Learned estimates of DFT results for known or invented materials (not first-principles results).

Na5(PO4)S (P4/nmm) / ML-hybrid DFT (HSE06) / α$_{el}$: 13 Å³ per formula unit
monoclinic NiLi$_2$P$_4$O$_{12}$ (Pc, #7) / ML-r2SCAN+U / max. atomic moment: 1.8 Bohr magnetons
rhombohedral LaCr$_3$B$_4$O$_{12}$ (R32, #155) / ML-r2SCAN+U / max. atomic moment: 2.5 Bohr magnetons
Ra2SrIn2O6 (I4/mmm) / ML-DFT (r2SCAN) / polaronic binding energy of a hole: 183 meV
AuSn$_4$(001) (Ccce)/ScB$_2$(10$\bar{1}$1) (P6/mmm) / ML-r2SCAN+rVV10 / Φ(AuSn$_4$) − Φ(ScB$_2$): 0.5 eV
tetragonal Ni$_2$RbBr$_5$ (I4/mcm, #140) / ML-r2SCAN+rVV10 / elastic stiffness C66: 13 GPa
rhombohedral Fe$_8$MgSc$_3$ (R3m, #160) / ML-DFT (r2SCAN) / minimum plasma frequency: 2.9 eV
tetragonal Zr$_5$O$_3$ (I4/mcm, #140) / ML-DFT (r2SCAN) / Debye characteristic temperature: 486 K